Output of a DFT surrogate (not simulated directly):

With ML-r²SCAN+rVV10 with HSE06 band edges, we obtain for Os(0001)/Li2O(110) an n-type barrier height of 3.74 eV.
With ML-r²SCAN+rVV10 with HSE06 band edges, we obtain for AgMg(110)/MgAl2O4(001) an n-type barrier height of 2.50 eV.
With ML-r²SCAN+rVV10 with HSE06 band edges, we obtain for Cu(001) on MgAl2O4(001) (spinel structure) an n-type barrier height of 3.08 eV.
Calculations on Tl(0001)/CaF2(111) with ML-r²SCAN+rVV10 with HSE06 band edges yield an n-type barrier height of 3.21 eV.
Calculations on Ta(110)/Y2SiO5(001) with ML-r²SCAN+rVV10 with HSE06 band edges yield an n-type barrier height of 2.47 eV.
With ML-r²SCAN+rVV10 with HSE06 band edges, we obtain for Ca(111)/LaScO3(100) an n-type barrier height of 1.25 eV.
Calculations on TiN(001) on LiCl(001) (rock salt structure) with ML-r²SCAN+rVV10 with HSE06 band edges yield an n-type barrier height of 2.56 eV.
With ML-r²SCAN+rVV10 with HSE06 band edges, we obtain for Re(0001)/polar orthorhombic hafnia-type HfO2(100) an n-type barrier height of 2.09 eV.